crystal & symmetry & system & functional & remark & result \\
\hline
YAuAl & Pnma & - & ML-r²SCAN & - & shear modulus 49 GPa \\
Ca$_{2}$TaN$_{3}$ & C2/c & neutral N vacancy, N-rich & ML-r2SCAN+rVV10 & - & defect formation energy 3.84 eV \\
In$_{17}$As$_{17}$Se$_{66}$ glass & - & - & ML-r2SCAN+rVV10 & a learned potential made the glass & density 4.89 g/cm³ \\
AgTc on amorphous Al2O3 & - & - & ML-r²SCAN & a learned potential made the glass & unrelaxed work of separation 0.60 J/m² \\
lithium scandate & R$\bar{3}$m & - & ML-r²SCAN & - & static permittivity 24.8 \\
Ge$_{6}$Se$_{5}$S$_{89}$ glass & - & - & an ML model of a learned potential & - & density 2.16 g/cm³ \\
GaP–In$_{0.125}$Ga$_{0.875}$As$_{0.6875}$Sb$_{0.3125}$ heterointerface on GaAs(001) & - & - & ML-HSE06 + SOC & this method failed a lab check & hole barrier from the first layer into the second -0.81 eV \\
Pb$_{6}$CdTe$_{7}$ & R$\bar{3}$ & $\mathrm{Cd_{i}}$ migration, path: the easiest & ML-r2SCAN+rVV10 on a learned potential's paths & - & migration barrier 0.70 eV \\
CoIn on amorphous ZrO2 with 4.5 O/nm² between them & - & - & ML-r²SCAN & a learned potential made the glass; this method failed a lab check & effective work function 4.59 eV \\
Cs$_{2}$Th$_{2}$MgCuSe$_{2}$S$_{4}$ & P$\bar{1}$ & (100) surface & ML-r²SCAN & - & ionization energy 2.32 eV \\
Ca$_{6}$Zr$_{4}$U$_{6}$O$_{5}$ & Cmce & - & ML-r²SCAN & - & bulk modulus 68 GPa \\
C$_{5}$H$_{8}$BrO$_{8}$PIr$_{2}$ & P$\bar{1}$ & - & ML-r2SCAN+rVV10 & - & mean electron mass 7.7 m_e \\
Cs$_{2}$KNaAg$_{2}$Pt$_{3}$F$_{18}$ & P1 & - & ML-r2SCAN+rVV10 & - & estimated band gap 2.13 eV \\
Ag$_{4}$In$_{4}$(TeO$_{4}$)(SeO$_{4}$)$_{7}$ & Cm & (10$\bar{1}$) surface & ML-r²SCAN & - & surface energy 0.36 J/m2 \\
La$_{3}$Sb$_{5}$S$_{12}$ & I$\bar{4}$3m & - & ML-r²SCAN & - & electronic permittivity by r2SCAN 8.3 \\
β-(Al$_{x}$Ga$_{1-x}$)$_{2}$O$_{3}$ (x = 0.375)–β-Al$_{x}$In$_{1-x}$GaO$_{3}$ (x = 0.75) heterointerface on β-AlIn$_{0.25}$Ga$_{0.75}$O$_{3}$(001) & - & - & an ML model of a dielectric-dependent hybrid + SOC & this method failed a lab check & hole barrier from the first layer into the second -0.03 eV \\